compound, method, remark, ΔE_v (first layer relative to the second layer) [eV]
"interface of LaScO3 with LaScO3, coherently strained to (001)-oriented Y0.5Bi0.5ScO3", an ML model of a dielectric-dependent hybrid+SOC, this method failed a lab check, -0.02
Ba0.5Pb0.5Hf0.25Sn0.75O3/Sr0.5Pb0.5HfO3 on Ba0.5Pb0.5TiO3(001), an ML model of a dielectric-dependent hybrid+SOC, this method failed a lab check, -0.65
"interface of β-Ga1.25Al0.75O3 with β-AlGaO3, coherently strained to (001)-oriented β-Al1.5In0.25Ga0.25O3", an ML model of a dielectric-dependent hybrid+SOC, this method failed a lab check, 0.06
"interface of YSc0.5Al0.5O3 with La0.5Bi0.5Al0.5Ga0.5O3, coherently strained to (001)-oriented KTa0.25Nb0.75O3", an ML model of a dielectric-dependent hybrid+SOC, this method failed a lab check, -0.52
"interface of β-In0.25Al0.75GaO3 with β-Ga0.5Al1.5O3, coherently strained to (001)-oriented β-Ga2O3", an ML model of a dielectric-dependent hybrid+SOC, this method failed a lab check, 0.25
SrZr0.5Ti0.5O3/KTaO3 on KTaO3(001), an ML model of a dielectric-dependent hybrid+SOC, this method failed a lab check, -0.03
"interface of Pb0.5Ba0.5ZrO3 with Pb0.5Ba0.5TiO3, coherently strained to (001)-oriented LaScO3", an ML model of a dielectric-dependent hybrid+SOC, this method failed a lab check, -0.13
"interface of Pb0.5Sr0.5SnO3 with Ba0.5Ca0.5Zr0.25Hf0.75O3, coherently strained to (001)-oriented SrHfO3", an ML model of a dielectric-dependent hybrid+SOC, this method failed a lab check, 0.90
"interface of BaTi0.25Hf0.75O3 with Ba0.5Ca0.5Sn0.75Ti0.25O3, coherently strained to (001)-oriented PrScO3", an ML model of a dielectric-dependent hybrid+SOC, this method failed a lab check, 0.22
"interface of AgNbO3 with KNbO3, coherently strained to (001)-oriented Ba0.5Sr0.5HfO3", an ML model of a dielectric-dependent hybrid+SOC, this method failed a lab check, 0.42
"interface of Pb0.5Ba0.5TiO3 with Pb0.5Ba0.5ZrO3, coherently strained to (001)-oriented BaZr0.75Sn0.25O3", an ML model of a dielectric-dependent hybrid+SOC, this method failed a lab check, 0.25
"interface of β-In0.5Al1.5O3 with β-Al1.25In0.25Ga0.5O3, coherently strained to (−201)-oriented β-Al0.25In0.5Ga1.25O3", an ML model of a dielectric-dependent hybrid+SOC, this method failed a lab check, 0.01
"interface of β-AlGaO3 with β-Ga2O3, coherently strained to (001)-oriented β-Al0.25Ga1.75O3", an ML model of a dielectric-dependent hybrid+SOC, this method failed a lab check, -0.10
"interface of CaSnO3 with YScO3, coherently strained to (001)-oriented BaHf0.75Ti0.25O3", an ML model of a dielectric-dependent hybrid+SOC, this method failed a lab check, -0.82
"interface of β-AlGaO3 with β-AlGa0.75In0.25O3, coherently strained to (010)-oriented β-Al0.75Ga1.25O3", an ML model of a dielectric-dependent hybrid+SOC, this method failed a lab check, 0.06
"interface of β-Ga1.75Al0.25O3 with β-Ga2O3, coherently strained to (−201)-oriented β-Al0.25In0.25Ga1.5O3", an ML model of a dielectric-dependent hybrid+SOC, this method failed a lab check, -0.01